Surrogate-model predictions

Q: What does ML-estimated r2SCAN+rVV10 give for the Zr5Al3C(0001)/InP(111)B interface (remark: this method failed a lab check: work of separation)?
A: The ideal work of separation (W_sep) is 2.85 J/m².

Q: What does ML-estimated r2SCAN+rVV10 give for I41/amd Sn(110) on Fm-3m KH(100) (remark: this method failed a lab check: work of separation)?
A: The ideal work of separation (W_sep) is 0.38 J/m².